Approximate values from a learned model for real and hypothetical materials

formula  symmetry  theory  result
PtCu5Ga2  Pbam  ML-DFT-r2SCAN  permittivity at 633 nm (ε2) 13.2
C14H10ZnNO2  P21  ML-DFT-r2SCAN  r2SCAN gap without the coupling 2.19 eV